# Values estimated by a neural network for known or invented materials

MnZr<sub>2</sub>S<sub>5</sub> (C2/c) | ML-DFT-r2SCAN | minimum lattice contribution to the thermal conductivity 0.823 W/m-K
Mg<sub>2</sub>Al<sub>2</sub>ZnGa<sub>4</sub>O<sub>12</sub> (R-3) | ML-DFT-r2SCAN | minimum lattice contribution to the thermal conductivity 2.03 W/m-K
Sc5Hf2N7 (R-3m) | ML-DFT-r2SCAN (remark: probably metallic, and in good metals electrons carry most of the heat) | minimum lattice contribution to the thermal conductivity 2.01 W/m-K
UPt<sub>3</sub>Se<sub>6</sub> (R-3) | ML-DFT-r2SCAN | minimum lattice contribution to the thermal conductivity 0.424 W/m-K
Hg2ZnTe3 (Cc) | ML-r2SCAN+rVV10 | minimum lattice contribution to the thermal conductivity 0.331 W/m-K
NiSiSe3 (C2/m) | ML-r2SCAN+rVV10 | minimum lattice contribution to the thermal conductivity 0.449 W/m-K
Sr4NiYb3O12 (Im-3m) | ML-r2SCAN+U (remark: probably metallic, and in good metals electrons carry most of the heat) | minimum lattice contribution to the thermal conductivity 1.19 W/m-K
Zn<sub>6</sub>Ga<sub>18</sub>Ir<sub>2</sub>Pd (P6mm) | ML-DFT-r2SCAN (remark: probably metallic, and in good metals electrons carry most of the heat) | minimum lattice contribution to the thermal conductivity 0.715 W/m-K
InGaAlSb<sub>3</sub> (Imm2) | ML-r2SCAN+rVV10 | minimum lattice contribution to the thermal conductivity 0.503 W/m-K
C<sub>7</sub>H<sub>11</sub>N<sub>3</sub>O (P2<sub>1</sub>/m) | ML-r2SCAN+rVV10 | minimum lattice contribution to the thermal conductivity 1.16 W/m-K
Y<sub>4</sub>Sb<sub>3</sub> (I-43d) | ML-r2SCAN+rVV10 (remark: probably metallic, and in good metals electrons carry most of the heat) | minimum lattice contribution to the thermal conductivity 0.566 W/m-K
Sr<sub>3</sub>ZrSe<sub>5</sub> (P2<sub>1</sub>/c) | ML-DFT-r2SCAN | minimum lattice contribution to the thermal conductivity 0.522 W/m-K